# Machine-learning estimates for possibly hypothetical materials (not first-principles results)

We ran ML-RPBE on the (001) surface of C₂₄H₂₆N₄O₄ (P1̄, #2) and found that its hydrogen adsorption energy calculated with the RPBE functional is 0.46 eV.

We ran ML-r2SCAN on the (112̄0) surface of HgS (P3₂21, #154) and found that its H₂O adsorption energy using the regularized-restored SCAN (r²SCAN) functional is -0.55 eV.

We ran ML-RPBE on the (331) surface of CoPt2 (Fm-3m) and found that its hydrogen adsorption energy calculated with the RPBE functional is -0.29 eV.

When the (210) surface of C₂TaU (Pnma, #62) is calculated with ML-RPBE, the hydrogen adsorption energy calculated with the RPBE functional is -0.64 eV.

When the (112̄1) surface of NW₂ (P3̄1m, #162) is calculated with ML-RPBE, the oxygen adsorption energy calculated with the RPBE functional is -1.44 eV.

We ran ML-RPBE on the (001) surface of CoMo (P4/mmm, #123) and found that its hydrogen adsorption energy calculated with the RPBE functional is -0.57 eV.

We ran ML-RPBE on the (100) surface of BeCaMnP₂ (P2₁/c, #14) and found that its DFT-RPBE CO adsorption energy is -0.53 eV.

When the (001) surface of Co₂Mn₃Si₅ (P2₁2₁2₁, #19) is calculated with ML-RPBE, the hydrogen adsorption energy calculated with the RPBE functional is -0.18 eV.

When the (001) surface of Au₄Co₆Hg₂Nb₇Pt₂Sn₇ (Amm2, #38) is calculated with ML-RPBE, the DFT-RPBE CO adsorption energy is -0.35 eV.

When the (11-22) surface of YThCo10 (P6/mmm) is calculated with ML-r2SCAN, the CO adsorption energy using the regularized-restored SCAN (r²SCAN) functional is -2.29 eV.

When the (10-10) surface of MgBe2AlP3 (P63) is calculated with an ML model of the study of adsorption in HSE06+D4 (starting from r2SCAN+rVV10's structures), the sulfur adsorption energy E_ads at the HSE06-D4 level is -0.83 eV.

When the (310) surface of LaNi8As2 (C2/m) is calculated with ML-r2SCAN, the NH₃ adsorption energy using the regularized-restored SCAN (r²SCAN) functional is -1.05 eV.

We ran ML-RPBE on the (010) surface of AgAu₂Sr₂ (Immm, #71) and found that its hydrogen adsorption energy calculated with the RPBE functional is -0.08 eV.

When the (112̄1) surface of CoFeNb (P6̄2m, #189) is calculated with an ML model of the study of adsorption in HSE06 (starting from r2SCAN+rVV10's structures), the HSE06 adsorption energy of HCOO is -2.86 eV.

When the (010) surface of SrNbO3 (Pnma) is calculated with an ML model of the study of adsorption in HSE06+D4 (starting from r2SCAN's structures), the sulfur adsorption energy E_ads at the HSE06-D4 level is -2.24 eV.

We ran ML-r2SCAN on the (100) surface of GaY₃ (Pm3̄m, #221) and found that its H₂O adsorption energy using the regularized-restored SCAN (r²SCAN) functional is -1.06 eV.

When the (311) surface of Ni₂O₄Sc (Fd3̄m, #227) is calculated with an ML model of the study of adsorption in HSE06+D4 (starting from r2SCAN's structures), the OH adsorption energy (HSE06+D4) is -0.30 eV.

We ran ML-RPBE on the (100) surface of NiPd₄Pt₃ (I4/mmm, #139) and found that its hydrogen adsorption energy calculated with the RPBE functional is -0.41 eV.

When the (111) surface of AlCo₄LiO₈ (F4̄3m, #216) is calculated with an ML model of the study of adsorption in HSE06+D4 (starting from r2SCAN's structures), the H₂O adsorption energy (HSE06+D4) is -1.63 eV.

We ran ML-RPBE on the (001) surface of Ni₆PbZn (P4/mmm, #123) and found that its carbon adsorption energy calculated with the RPBE functional is 1.71 eV.

When the (11-2) surface of Mg2AuNb (P21/m) is calculated with ML-RPBE, the hydrogen adsorption energy calculated with the RPBE functional is -0.62 eV.

When the (001) surface of Cs₄NaNp₃O₁₂ (Immm, #71) is calculated with ML-r2SCAN, the Ead of S using r²SCAN is 0.40 eV.

We ran ML-BEEF-vdW, on RPBE's structures on the (110) surface of Mg₂N₄TiW (I4̄m2, #119) and found that its E_ads(O) from BEEF-vdW is -0.89 eV.

We ran ML-r2SCAN on the (10-10) surface of TaTi7Al3B3N (P63/mmc) and found that its CO adsorption energy using the regularized-restored SCAN (r²SCAN) functional is -2.50 eV.